These calculated values have been blurred a little, so none is exact

polar orthorhombic HfO2, one Si atom in place of a host Hf atom with N occupying one O site as its nearest neighbour by approximate HSE06 (remark: N_O–Si_Hf(-6) may not be converged; some electrons of N_O–Si_Hf(-6) may be the host's own) => binding energy (positive if they attract) (N_O(-1) + Si_Hf(-2) + 3 e⁻ → N_O–Si_Hf(-6)) 0.02 eV
orthorhombic YF3, +1 state of K_int by approximate r2SCAN => activation energy for migration (along [0 1 0]) 0.63 eV
wurtzite GaN, nearest-neighbor pair of a vacancy on the N site and Cd at a Ga site by approximate HSE06 => binding energy for Cd_Ga(-1) + v_N(+1) → Cd_Ga–v_N(0) 1.45 eV
silicon, N_Si-Zn_Si complex by approximate HSE06 => reaction energy gain for N_Si(+1) + Zn_Si(-1) → N_Si–Zn_Si(0) 1.4 eV
α-Al2O3 (space group R-3c), La on Al's site next to Zr on Al's site by approximate HSE06 => transition level above valence band (0/-1) 7.06 eV
crystalline InGaZnO4, with Ga and Zn ordered in rows, N at an O site paired with a V_Zn vacancy by approximate HSE06 (remark: the host may rearrange around N_O–v_Zn(+1); N_O–v_Zn can rearrange into a lower defect) => position of the +1/-2 level above the VBM 2.05 eV
monoclinic ZrO2 (space group P21/c), lanthanum in place of one zirconium atom next to a magnesium atom occupying a zirconium site by approximate HSE06 => binding energy of the complex formed via La_Zr(-1) + Mg_Zr(-2) → La_Zr–Mg_Zr(-3) -0.22 eV
zinc-blende GaAs (space group F-43m), O_As substitution beside B replacing a Ga atom by approximate HSE06 (remark: the host may rearrange around O_As(-1)) => fixed-charge binding energy for B_Ga(0) + O_As(-1) → B_Ga–O_As(-1) 0.6 eV